Predictions of a model fitted to DFT for known or invented materials (not calculations):

The Ta_Mo defect in ordered W0.5Mo0.5S2 (Cmm2) (in the growth that favours it most) was studied in ML-r2SCAN+rVV10 with HSE06 band edges (remark: further charges may be stable), where its defect formation energy with EF halfway between the VBM and CBM equals -0.5 eV.
Within ML-r2SCAN with HSE06 band edges, Pr on Y's site in Y2O3 (Ia-3) (in the growth that favours it most) (remark: further charges may be stable) is found to have a defect formation energy with EF halfway between the VBM and CBM of 0.2 eV.
Within an ML model of the study of a defect (r2SCAN+rVV10, against HSE06's band edges), the Mg_i defect in CdBi4As4Se (R3m) (remark: further charges may be stable) is found to have an E_f(defect) at EF = (EV + EC)/2 for the most favorable chemical potentials of 1.0 eV.
Pb on Sc's site in BaAgScSe3 (P21/m) (in the growth that favours it most) was studied in ML-r2SCAN+rVV10 with HSE06 band edges (remark: further charges may be stable), where its defect formation energy with EF halfway between the VBM and CBM equals 0.2 eV.
The O_S defect in Al2GeS4 (Cccm) (in the growth that favours it most) was studied in ML-r2SCAN+rVV10 with HSE06 band edges (remark: further charges may be stable), where its defect formation energy with EF halfway between the VBM and CBM equals 0.9 eV.
Within an ML model of the study of a defect (r2SCAN, against HSE06's band edges), interstitial P in GaAl7O12 (R-3) (remark: further charges may be stable) is found to have an E_f(defect) at EF = (EV + EC)/2 for the most favorable chemical potentials of 8.4 eV.
The Cr_Nb defect in CuNbS3 (Pnma) (in the growth that favours it most) was studied in ML-r2SCAN with HSE06 band edges (remark: further charges may be stable), where its defect formation energy with EF halfway between the VBM and CBM equals 0.8 eV.
The F_Se defect in Ba3P2Se8 (P21/c) (in the growth that favours it most) was studied in ML-r2SCAN+rVV10 with HSE06 band edges (remark: further charges may be stable), where its defect formation energy with EF halfway between the VBM and CBM equals 1.4 eV.
Interstitial Zn in PtF4 (Fdd2) (in the growth that favours it most) was studied in ML-r2SCAN with HSE06 band edges (remark: further charges may be stable), where its defect formation energy with EF halfway between the VBM and CBM equals 1.8 eV.
The C_Ag defect in silver thioaluminate (I-42d) (in the growth that favours it most) was studied in ML-r2SCAN with HSE06 band edges (remark: further charges may be stable), where its defect formation energy with EF halfway between the VBM and CBM equals 3.4 eV.
Al on Mg's site in MgZnTe2 (P-4m2) was studied in an ML model of the study of a defect (r2SCAN+rVV10, against HSE06's band edges) (remark: further charges may be stable), where its E_f(defect) at EF = (EV + EC)/2 for the most favorable chemical potentials equals 0.0 eV.
Within an ML model of the study of a defect (r2SCAN, against HSE06's band edges), the Te_Al defect in AlBN2 (Pna21) (remark: further charges may be stable) is found to have an E_f(defect) at EF = (EV + EC)/2 for the most favorable chemical potentials of 7.3 eV.
Within ML-r2SCAN+rVV10 with HSE06 band edges, the V_Te defect in In2Ag2Ge6Te12Se (Cc) (in the growth that favours it most) (remark: further charges may be stable) is found to have a defect formation energy with EF halfway between the VBM and CBM of 1.2 eV.
Sr vacancy in Sr2ZnSb2 (Ibam) (in the growth that favours it most) was studied in ML-r2SCAN+rVV10 with HSE06 band edges (remark: further charges may be stable), where its defect formation energy with EF halfway between the VBM and CBM equals 1.1 eV.
Within ML-r2SCAN with HSE06 band edges, the N_O defect in La2OSeF2 (R-3m) (in the growth that favours it most) (remark: further charges may be stable) is found to have a defect formation energy with EF halfway between the VBM and CBM of 0.6 eV.
The V_O defect in strontium monoxide (P4/nmm) (in the growth that favours it most) was studied in ML-r2SCAN with HSE06 band edges (remark: further charges may be stable), where its defect formation energy with EF halfway between the VBM and CBM equals -0.9 eV.
Within ML-r2SCAN with HSE06 band edges, the Sr_Rb defect in rubidium orthophosphate (Pmn21) (in the growth that favours it most) (remark: further charges may be stable) is found to have a defect formation energy with EF halfway between the VBM and CBM of -0.3 eV.
Within ML-r2SCAN with HSE06 band edges, the V_Zn defect in ordered ZnSnAs0.5P1.5 (C2) (in the growth that favours it most) (remark: further charges may be stable) is found to have a defect formation energy with EF halfway between the VBM and CBM of 1.8 eV.
Interstitial H in YLaSe3 (C2/m) (in the growth that favours it most) was studied in ML-r2SCAN+rVV10 with HSE06 band edges (remark: further charges may be stable), where its defect formation energy with EF halfway between the VBM and CBM equals 1.1 eV.
Within ML-r2SCAN with HSE06 band edges, interstitial Ti in CaTiO3 (Pnma) (in the growth that favours it most) (remark: further charges may be stable) is found to have a defect formation energy with EF halfway between the VBM and CBM of -2.7 eV.
The Zn_i defect in Ba3In2O6 (I4/mmm) (in the growth that favours it most) was studied in ML-r2SCAN with HSE06 band edges (remark: further charges may be stable), where its defect formation energy with EF halfway between the VBM and CBM equals 0.0 eV.
Within ML-r2SCAN with HSE06 band edges, the Na_Ca defect in Ca3ScAlO6 (R-3c) (in the growth that favours it most) (remark: further charges may be stable) is found to have a defect formation energy with EF halfway between the VBM and CBM of -0.8 eV.
The H_i defect in CuInGeSe4 (I-4) (in the growth that favours it most) was studied in ML-r2SCAN+rVV10 with HSE06 band edges (remark: further charges may be stable), where its defect formation energy with EF halfway between the VBM and CBM equals 1.5 eV.
Within ML-r2SCAN with HSE06 band edges, interstitial Pr in Pr2Mo3O12 (C2/c) (in the growth that favours it most) (remark: further charges may be stable) is found to have a defect formation energy with EF halfway between the VBM and CBM of 1.1 eV.
Gd on In's site in ZnIn4P4S (R3m) was studied in an ML model of the study of a defect (r2SCAN+rVV10, against HSE06's band edges) (remark: further charges may be stable), where its E_f(defect) at EF = (EV + EC)/2 for the most favorable chemical potentials equals 1.5 eV.
The Mg_Al defect in ordered CuAlTe0.5Se1.5 (C2) (in the growth that favours it most) was studied in ML-r2SCAN with HSE06 band edges (remark: further charges may be stable), where its defect formation energy with EF halfway between the VBM and CBM equals 0.3 eV.
Within an ML model of the study of a defect (r2SCAN, against HSE06's band edges), interstitial H in Bi2Cr5O18 (P21/c) (remark: further charges may be stable) is found to have an E_f(defect) at EF = (EV + EC)/2 for the most favorable chemical potentials of -0.2 eV.
Within ML-r2SCAN+rVV10 with HSE06 band edges, the Ni_Sn defect in Ca5Sn2As6 (Pbam) (in the growth that favours it most) (remark: further charges may be stable) is found to have a defect formation energy with EF halfway between the VBM and CBM of 1.0 eV.
Interstitial H in YSc3O6 (P21/m) was studied in an ML model of the study of a defect (r2SCAN, against HSE06's band edges) (remark: further charges may be stable), where its E_f(defect) at EF = (EV + EC)/2 for the most favorable chemical potentials equals 0.5 eV.
Within an ML model of the study of a defect (r2SCAN+rVV10, against HSE06's band edges), interstitial Br in La6Ge3Te8Se4 (P21) (remark: further charges may be stable) is found to have an E_f(defect) at EF = (EV + EC)/2 for the most favorable chemical potentials of 2.1 eV.
The B_i defect in stannic sulfide (Fd-3m) was studied in an ML model of the study of a defect (r2SCAN, against HSE06's band edges) (remark: further charges may be stable), where its E_f(defect) at EF = (EV + EC)/2 for the most favorable chemical potentials equals 0.5 eV.
Within ML-r2SCAN with HSE06 band edges, interstitial Cr in YCrN3 (C2/c) (in the growth that favours it most) (remark: further charges may be stable) is found to have a defect formation energy with EF halfway between the VBM and CBM of 1.1 eV.